Machine-learning estimates.

## InTa2N2 (P2_1/c, No. 14), (001) facet
ML-DFT (r2SCAN) results
surface energy: 0.90 J/m²

## LuAlZn2 (Fm-3m, No. 225), (331) facet
ML-DFT (r2SCAN) results
surface energy: 1.26 J/m²

## ScMo2Re2C4 (P-3m1), (01-11) surface
ML-DFT (r2SCAN) results
surface energy: 2.71 J/m²

## CaNi2Al (Pmmn, No. 59), (001) facet
ML-DFT (r2SCAN) results
surface energy: 0.61 J/m²

## Sc3ZrPt2 (Pmc2_1, No. 26), (100) facet
ML-DFT (r2SCAN) results
surface energy: 1.52 J/m²

## La2HfTe5 (Pnma, No. 62), (100) facet
ML-DFT (r2SCAN) results
surface energy: 0.46 J/m²

## Zn4Te3S (Pmn2_1, No. 31), (100) facet
ML-DFT (r2SCAN) results
surface energy: 0.30 J/m²

## Y3O3TeCl (P4mm), (001) surface
ML-DFT (r2SCAN) results
surface energy: 0.31 J/m²